Learned estimates of DFT results for materials that may not exist (not first-principles results):

Ba2Zr2Cd7In11Fe2 [P4/mmm, tetragonal] by ML-DFT-r2SCAN => electron-phonon resistivity at 300 K 46.4 μΩ·cm